Output of a DFT surrogate for real and hypothetical materials.

Crystal & Space group & System & Theory & Remark & Transition level above valence band (0/-1) [eV] \\
\hline
indium gallium aluminum arsenide InGa2AlAs4 & I-42m & substitutional vanadium on the Ga site & ML-DFT-HSE06 & further charges may be stable & 1.2 \\
germanium diphosphide & Pbam & substitutional Fe on the P site & ML-r²SCAN+rVV10 with HSE06 band edges & further charges may be stable & 1.0 \\
scandium gallium sulfide ScGaS2 & R-3m & Sc-site vacancy & ML-r²SCAN with HSE06 band edges & further charges may be stable & 0.0 \\
cesium fluoborate & Pnma & substitutional Si on the B site & ML-r²SCAN with HSE06 band edges & further charges may be stable & 7.7 \\
silver gallate & R-3m & Ag-site vacancy & ML-r²SCAN with HSE06 band edges & further charges may be stable & 0.0 \\
lithium gold sulfide Li3AuS2 & Ibam & S on the Au site & ML-DD-RSH-CAM & further charges may be stable & 1.5 \\
indium orthotantalate & P2/c & substitutional Np on the Ta site & ML-DFT-HSE06 & further charges may be stable & 2.5 \\
Ca3 P14 Si8 & P21/c & P-site vacancy & ML-DFT-HSE06 & further charges may be stable & 1.2 \\
sodium thallium telluride NaTlTe & Pnma & Tl-site vacancy & ML-r²SCAN+rVV10 with HSE06 band edges & further charges may be stable & 0.0 \\
HgZnS2 & Pmn21 & Pt on Zn's site & ML-r²SCAN with HSE06 band edges & further charges may be stable & 1.3 \\
titanium tin oxide Ti3Sn7O20 & Cmmm & Ti-site vacancy & ML-DFT-HSE06 & further charges may be stable & 1.6 \\
yttrium orthoniobate & I41/a & H at an interstitial site & ML-DD-RSH-CAM & further charges may be stable & 5.3 \\
As2 Be1 Si1 & I-42d & substitutional Li on the Be site & ML-r²SCAN with HSE06 band edges & further charges may be stable & 0.1 \\
barium palladium telluride BaPdTe & I41md & substitutional N on the Te site & ML-DFT-HSE06 & further charges may be stable & 0.6 \\
Ag2 O2 S1 Te1 Y2 & P4mm & S-site vacancy & ML-r²SCAN with HSE06 band edges & further charges may be stable & 1.8 \\
ruthenium germanide RuGe & P213 & Ge-site vacancy & ML-r²SCAN with HSE06 band edges & further charges may be stable & 0.2 \\